{"compound": "(0001)-oriented Cu2Ni3S4 surface", "space_group": "R3m, No. 160", "method": "ML-DFT (r2SCAN)", "DFT-r2SCAN adsorption energy of atomic chlorine [eV]": -0.24}
{"compound": "Y4In2O9", "space_group": "P-3c1", "system": "(10-14) surface", "method": "an ML model of the study of adsorption in HSE06+D4 (starting from r²SCAN's structures)", "ΔE_F* (HSE06+D4) [eV]": -0.01}
{"compound": "(100)-oriented Hf4AsN2 surface", "space_group": "P4/mbm, No. 127", "method": "an ML model of the study of adsorption in HSE06+D4 (starting from r²SCAN's structures)", "ΔE_H* (HSE06+D4) [eV]": -1.23}
{"compound": "(110)-oriented Sr4MnGa2SnN6 surface", "space_group": "Pnma, No. 62", "method": "ML-RPBE", "adsorption energy of CO calculated with the RPBE functional [eV]": -1.01}
{"compound": "(100)-oriented Nb4SiSb4 surface", "space_group": "Pa-3, No. 205", "method": "ML-RPBE", "RPBE-calculated hydrogen adsorption energy ΔE_H* [eV]": -0.19}
{"compound": "Ti8C3N3S2", "space_group": "P-3m1", "system": "(10-12) surface", "method": "ML-RPBE", "RPBE-calculated hydrogen adsorption energy ΔE_H* [eV]": -0.59}
{"compound": "(100)-oriented La8CoAg2 surface", "space_group": "P42/m, No. 84", "method": "an ML model of the study of adsorption in HSE06+D4 (starting from r²SCAN's structures)", "ΔE_H* (HSE06+D4) [eV]": -1.02}
{"compound": "(100)-oriented Ni3SiN surface", "space_group": "Pm-3m, No. 221", "method": "ML-RPBE", "RPBE-calculated oxygen adsorption energy ΔE_O* [eV]": 0.08}
{"compound": "Mn8In5", "space_group": "Pnma", "system": "(121) surface", "method": "an ML model of the study of adsorption in HSE06 (starting from r²SCAN's structures)", "E_ads of N2 (HSE06) [eV]": -1.22}
{"compound": "(0001)-oriented InSb2Se4 surface", "space_group": "R-3m, No. 166", "method": "an ML model of the study of adsorption in HSE06+D4 (starting from r²SCAN+rVV10's structures)", "ΔE_H* (HSE06+D4) [eV]": 0.60}
{"compound": "(100)-oriented V6PtGe surface", "space_group": "Pm-3, No. 200", "method": "ML-DFT (r2SCAN)", "DFT-r2SCAN adsorption energy of atomic hydrogen [eV]": -1.06}
{"compound": "(10-14)-oriented La3Fe3Si4Ir13 surface", "space_group": "R32, No. 155", "method": "an ML model of the study of adsorption in HSE06+D4 (starting from r²SCAN's structures)", "ΔE_O* (HSE06+D4) [eV]": -1.14}
{"compound": "V2Rh6Pt", "space_group": "C2/m", "system": "(010) surface", "method": "an ML model of the study of adsorption in HSE06 (starting from r²SCAN's structures)", "HSE06-calculated hydrogen adsorption energy ΔE_H [eV]": -0.84}
{"compound": "(20-1)-oriented Y3Au7Ti4 surface", "space_group": "C2/m, No. 12", "method": "ML-DFT (r2SCAN)", "DFT-r2SCAN adsorption energy of atomic oxygen [eV]": -2.71}
{"compound": "(01-12)-oriented In2Th3N4 surface", "space_group": "P-3m1, No. 164", "method": "an ML model of the study of adsorption in HSE06+D4 (starting from r²SCAN's structures)", "ΔE_O* (HSE06+D4) [eV]": -1.48}
{"compound": "(130)-oriented Hf4BN2 surface", "space_group": "Cmcm, No. 63", "method": "ML-RPBE", "RPBE-calculated carbon adsorption energy ΔE_C* [eV]": 0.66}
{"compound": "(10-12)-oriented BaPt2In surface", "space_group": "P63/mmc, No. 194", "method": "ML-RPBE", "adsorption energy of CH3 calculated with the RPBE functional [eV]": 0.84}
{"compound": "(11-21)-oriented NdNiSi surface", "space_group": "P-62m, No. 189", "method": "an ML model of the study of adsorption in HSE06 (starting from r²SCAN's structures)", "E_ads of NH3 (HSE06) [eV]": -0.96}
{"compound": "(013)-oriented ordered CuSe1.5S0.5 surface", "space_group": "Pm, No. 6", "method": "ML-RPBE", "RPBE-calculated chlorine adsorption energy ΔE_Cl* [eV]": 0.21}
{"compound": "(20-21)-oriented Mn2Au3Si surface", "space_group": "P63/mmc, No. 194", "method": "ML-DFT (r2SCAN)", "DFT-r2SCAN adsorption energy of atomic sulfur [eV]": -1.42}
{"compound": "MgGa2Ge2", "space_group": "P-3m1", "system": "(11-21) surface", "method": "ML-DFT (r2SCAN)", "DFT-r2SCAN adsorption energy of atomic fluorine [eV]": -1.57}
{"compound": "(11-20)-oriented Nb2Ni3Si surface", "space_group": "P63/mmc, No. 194", "method": "ML-RPBE", "adsorption energy of CO calculated with the RPBE functional [eV]": -1.87}
{"compound": "(110)-oriented ZrPd9Te2 surface", "space_group": "P4/mmm, No. 123", "method": "ML-RPBE", "RPBE-calculated nitrogen adsorption energy ΔE_N* [eV]": 0.47}
{"compound": "(0001)-oriented NaGaSi surface", "space_group": "P-6m2, No. 187", "method": "ML-RPBE", "RPBE-calculated oxygen adsorption energy ΔE_O* [eV]": -0.37}